# Surrogate-model predictions

film of Ti<sub>2</sub>Ga on Si(111) by ML-r2SCAN with HSE06 band edges (remark: this method failed a lab check) => barrier height Φ<sub>Bn</sub> 0.32 eV
Ca3AlN3 [Cmcm], at 300 K by ML-DFT-r2SCAN => isotope-pure lattice thermal conductivity (LTC) 6.5 W/mK